trigonal MgPt2(11-22) surface (space group P-3m1) by ML-r2SCAN+D4 => work function 4.61 eV
rhombohedral La6NbO12(21-31) surface (space group R-3) by ML-r2SCAN meta-GGA => adsorption energy of H by r2SCAN -2.23 eV
Ni(111) on TiO2-ended BaTiO3(001) (cubic perovskite structure) by ML-r2SCAN+rVV10 (remark: this method failed a lab check) => work of separation 1.78 J/m²
PdCoO2 on a GaSb(100) substrate by ML-r2SCAN meta-GGA => interface energy -2.19 J/m²